{"formula": "amorphous Se-Ge-Te-Si (32 at.% Ge, 23 at.% Te and 8 at.% Si, balance Se)", "xc": "an ML model of a learned potential", "volumetric mass density [g/cm^3]": 4.50}
{"formula": "amorphous GaSe₄", "xc": "an ML model of a learned potential", "volumetric mass density [g/cm^3]": 4.34}
{"formula": "amorphous Ta42Si34Mg24 oxide", "xc": "an ML model of a learned potential", "volumetric mass density [g/cm^3]": 4.88}
{"formula": "amorphous Ge39Ga8Se53", "xc": "an ML model of a learned potential", "volumetric mass density [g/cm^3]": 4.67}
{"formula": "amorphous Al75As25 oxynitride with 14% N", "xc": "an ML model of a learned potential", "volumetric mass density [g/cm^3]": 3.34}
{"formula": "amorphous Ge27Si19Ga9Te45", "xc": "an ML model of a learned potential", "volumetric mass density [g/cm^3]": 4.79}
{"formula": "amorphous Al-Si-Sc-O (cation ratio Al:Si:Sc = 50:43:7)", "xc": "an ML model of a learned potential", "volumetric mass density [g/cm^3]": 2.59}
{"formula": "amorphous Se-As-Ge-Ga (28 at.% As, 22 at.% Ge and 9 at.% Ga, balance Se)", "xc": "an ML model of a learned potential", "volumetric mass density [g/cm^3]": 4.60}
{"formula": "amorphous Ge47Sb9S44", "xc": "an ML model of a learned potential", "volumetric mass density [g/cm^3]": 3.89}
{"formula": "amorphous Mg₃₃.₁La₈.₉Al₇.₄O₃₇N₁₃.₇", "xc": "an ML model of a learned potential", "volumetric mass density [g/cm^3]": 3.82}
{"formula": "amorphous Ta₂₅Ge₈.₃O₄₂N₂₄.₇", "xc": "an ML model of a learned potential", "volumetric mass density [g/cm^3]": 6.09}
{"formula": "amorphous Ta77Mg18Y5 oxynitride with 37% N", "xc": "an ML model of a learned potential", "volumetric mass density [g/cm^3]": 6.09}
{"formula": "amorphous Al₃₃.₈Sc₁₀.₇O₃₃.₃N₂₂.₂", "xc": "an ML model of a learned potential", "volumetric mass density [g/cm^3]": 3.24}
{"formula": "amorphous Te-As-Ge (10 at.% As and 9 at.% Ge, balance Te)", "xc": "an ML model of a learned potential", "volumetric mass density [g/cm^3]": 5.54}
{"formula": "amorphous Si81Sc14Tm5 oxynitride with 37% N", "xc": "an ML model of a learned potential", "volumetric mass density [g/cm^3]": 3.01}
{"formula": "amorphous Al₂₃.₅Ta₁₂.₆O₅₈.₂N₅.₈", "xc": "an ML model of a learned potential", "volumetric mass density [g/cm^3]": 5.08}
{"formula": "amorphous Ti-Al-Ge-O (cation ratio Ti:Al:Ge = 60:30:10)", "xc": "an ML model of a learned potential", "volumetric mass density [g/cm^3]": 3.93}
{"formula": "amorphous Sb68Mg25Sc7 oxide", "xc": "an ML model of a learned potential", "volumetric mass density [g/cm^3]": 4.27}
{"formula": "amorphous La64Ta28Sb8 oxide", "xc": "an ML model of a learned potential", "volumetric mass density [g/cm^3]": 6.09}
{"formula": "amorphous Si81Ta12Sr7 oxide", "xc": "an ML model of a learned potential", "volumetric mass density [g/cm^3]": 2.97}
{"formula": "amorphous As-Te-Si (38 at.% Te and 9 at.% Si, balance As)", "xc": "an ML model of a learned potential", "volumetric mass density [g/cm^3]": 4.90}
{"formula": "amorphous Mg-Ga-Ta-Al-O (cation ratio Mg:Ga:Ta:Al = 56:27:11:6)", "xc": "an ML model of a learned potential", "volumetric mass density [g/cm^3]": 4.28}
{"formula": "amorphous Te-As-Se (34 at.% As and 13 at.% Se, balance Te)", "xc": "an ML model of a learned potential", "volumetric mass density [g/cm^3]": 5.25}
{"formula": "amorphous Si-Ta-Sc-Sr-O (cation ratio Si:Ta:Sc:Sr = 51:26:15:8)", "xc": "an ML model of a learned potential", "volumetric mass density [g/cm^3]": 4.05}
{"formula": "amorphous Si-La-O (cation ratio Si:La = 59:41)", "xc": "an ML model of a learned potential", "volumetric mass density [g/cm^3]": 4.11}
{"formula": "amorphous Si₂₁.₈Ta₁₂.₈O₄₅.₁N₂₀.₃", "xc": "an ML model of a learned potential", "volumetric mass density [g/cm^3]": 4.56}
{"formula": "amorphous Ge11Se77Te12", "xc": "an ML model of a learned potential", "volumetric mass density [g/cm^3]": 4.30}
{"formula": "amorphous Si-Al-Sc-O (cation ratio Si:Al:Sc = 66:19:15)", "xc": "an ML model of a learned potential", "volumetric mass density [g/cm^3]": 2.45}
{"formula": "amorphous Ge45Te30Se25", "xc": "an ML model of a learned potential", "volumetric mass density [g/cm^3]": 5.03}
{"formula": "amorphous Si87Ti13 oxide", "xc": "an ML model of a learned potential", "volumetric mass density [g/cm^3]": 2.26}
{"formula": "amorphous Si-Al-Y-O (cation ratio Si:Al:Y = 73:18:9)", "xc": "an ML model of a learned potential", "volumetric mass density [g/cm^3]": 2.51}